Machine-learning estimates, not calculations

2H-tungsten diselenide, B–Ni complex (BW–NiW) by ML-estimated HSE (remark: shallow levels aren't counted) → transition level above valence band (-2/-3) 1.1 eV
alpha-quartz germanium dioxide (P3121, no. 152), Cl–Fe complex (ClO–FeGe) by surrogate HSE (remark: shallow levels aren't counted) → transition level above valence band (+2/+1) 0.33 eV
InGaZnO4 (IGZO) (P2/m, no. 10), Mg–O complex (Mg_Ga–O_i), an ordered alloy by estimated HSE → binding energy (positive if they attract) (between neutral defects) 1.21 eV
monoclinic hafnium oxide, Re–Na complex (Re_Hf–Na_i) by ML-estimated HSE → binding energy (positive if they attract) (Re_Hf(+3) + Na_i(+1) → Re_Hf–Na_i(+4)) -0.39 eV
β-Ga2O3 (C2/m), Sn on Ga's site next to interstitial Cl by ML-estimated HSE (remark: shallow levels aren't counted) → transition level above valence band (+1/0) 3 eV
rutile titanium dioxide (P42/mnm, no. 136), As–Cl complex (AsO–ClO) by estimated HSE → binding energy (positive if they attract) (Fermi level at mid-gap) 0.1 eV
zinc-blende InP (F-43m), Si on In's site next to interstitial C by ML-predicted HSE (remark: shallow levels aren't counted) → transition level above valence band (+1/0) 0.88 eV
zinc-blende ZnS (F-43m, no. 216), Cl–Cr complex (Cl_i–Cr_i) by ML-HSE → binding energy (positive if they attract) (Fermi level at the valence band's top) -0.41 eV
baddeleyite (zirconia), N–Na complex (N_O–Na_i) by estimated HSE → binding energy (positive if they attract) (N_O(+2) + Na_i(+1) → N_O–Na_i(+3)) -0.28 eV
wurtzite zinc oxide, Al–La complex (AlZn–LaZn) by ML-predicted HSE → binding energy (positive if they attract) (Fermi level at the valence band's top) -0.38 eV
C (carbon) (Fd-3m, no. 227), Au–Be complex (AuC–BeC) by ML-HSE → binding energy (positive if they attract) (Au_C(0) + Be_C(0) → Au_C–Be_C(0)) 5.82 eV
bixbyite indium oxide, La–Li complex (La_In–Li_i) by ML-HSE → binding energy (positive if they attract) (between neutral defects) 0.07 eV
diamond-cubic Ge (Fd-3m), B on Ge's site next to Pd on Ge's site by ML-HSE → binding energy (positive if they attract) (Fermi level at the conduction band's bottom) -0.41 eV
HfZrO4 (Pc), interstitial C next to interstitial F, an ordered alloy by ML-HSE (remark: shallow levels aren't counted) → transition level above valence band (0/-1) 3.28 eV
wurtzite aluminum nitride, Li–Te complex (LiAl–TeN) by ML-predicted HSE → binding energy (positive if they attract) (between neutral defects) 6.93 eV
3C-silicon carbide, P_i diffusion, neutral charge state by estimated r²SCAN → migration barrier 1.47 eV
zinc-blende aluminum arsenide, Be–Cu complex (Be_Al–Cu_i) by ML-predicted HSE → binding energy (positive if they attract) (Fermi level at the valence band's top) 0.67 eV
zircon-type hafnium silicate, Co_i diffusion, 2+ charge state by ML-HSE → migration barrier 0.58 eV
alpha-quartz silica, F–Li complex (F_i–Li_i) by ML-HSE → binding energy (positive if they attract) (F_i(0) + Li_i(+1) → F_i–Li_i(+1)) 0.21 eV
zinc-blende gallium antimonide, Y–vacancy pair moving on the Ga sublattice, 3+ charge state by surrogate r²SCAN → migration barrier 1.91 eV
hexagonal lanthanum oxide, Pd_i diffusion, neutral charge state by estimated r²SCAN → migration barrier 0.68 eV
zinc-blende GaAs (F-43m), Cu on Ga's site next to interstitial N by surrogate HSE → binding energy (positive if they attract) (between neutral defects) 0.97 eV
fcc gold, Ca–vacancy pair moving on the Au sublattice by ML-r²SCAN → migration barrier 0.96 eV
TiC (Fm-3m), In migration by the vacancy mechanism, rock-salt, on C's site, paired with a vacancy of C by estimated r²SCAN → migration barrier 5.18 eV
molybdenite (molybdenum disulfide) (P63/mmc, no. 194), Sn–vacancy complex (SnMo–VMo) by ML-estimated HSE → binding energy (positive if they attract) (Sn_Mo(-2) + v_Mo(-1) → Sn_Mo–v_Mo(-3)) 0.27 eV
beta-silicon nitride, B–vacancy complex (BSi–VSi) by surrogate HSE (remark: shallow levels aren't counted) → transition level above valence band (-3/-4) 3.55 eV
tetragonal rutile tin dioxide, As–Zn complex (AsSn–ZnSn) by ML-HSE → binding energy (positive if they attract) (between neutral defects) 2.79 eV
zircon-type ZrSiO4, Li–Ni complex (Li_Si–Ni_i) by surrogate HSE → binding energy (positive if they attract) (Li_Si(-3) + Ni_i(+1) → Li_Si–Ni_i(-2)) 2.23 eV
rhombohedral lanthanum aluminate, Mg–Be complex (Mg_La–Be_i) by estimated HSE → binding energy (positive if they attract) (Mg_La(-1) + Be_i(+2) → Mg_La–Be_i(+1)) 1.23 eV
zinc-blende ZnSe, P–vacancy pair moving on the Se sublattice, 1- charge state by estimated r²SCAN → migration barrier 2.27 eV
wurtzite GaN (P63mc), Li on Ga's site next to a vacancy of Ga by estimated HSE (remark: shallow levels aren't counted) → transition level below conduction band (+1/0) 2.48 eV
hexagonal boron nitride, C–P complex (CB–PB) by ML-predicted HSE (remark: shallow levels aren't counted) → transition level above valence band (+2/+1) 1.99 eV